Surrogate-model predictions

- argutite (GeO2), nearest-neighbor P(Ge)–Mg(Ge) pair: surrogate HSE06 hybrid DFT (remark: shallow levels aren't counted) transition level above valence band (0/-1) 0.92 eV
- α-CaF2, nearest-neighbor C(i)–Y(Ca) pair: ML-predicted HSE06 hybrid DFT binding energy (positive if they attract) (between neutral defects) 3.73 eV
- 3C-SiC [F-43m], Cl on C's site next to Sn on Si's site: ML-predicted HSE06 hybrid DFT (remark: shallow levels aren't counted) transition level above valence band (+3/+2) 1.28 eV
- cubic diamond (C), nearest-neighbor Cl(i)–Ge(C) pair: surrogate HSE06 hybrid DFT binding energy (positive if they attract) (Ge_C(0) + Cl_i(+1) → Ge_C–Cl_i(+1)) 0.12 eV
- monoclinic HfO2 [#14], nearest-neighbor F(i)–Si(O) pair: ML-predicted HSE06 hybrid DFT (remark: shallow levels aren't counted) transition level above valence band (+3/+1) 2.82 eV
- bixbyite In2O3 [Ia-3], I on O's site next to S on O's site: estimated HSE06 hybrid DFT binding energy (positive if they attract) (Fermi level at the host's own trapped hole's level) -2.25 eV
- CdTe, nearest-neighbor Y(Cd)–F(Te) pair: ML-estimated HSE06 hybrid DFT (remark: shallow levels aren't counted) transition level above valence band (+2/0) 1.05 eV
- InP, sulfur hopping between interstitial positions, doubly negative: ML-r2SCAN meta-GGA migration barrier 1.08 eV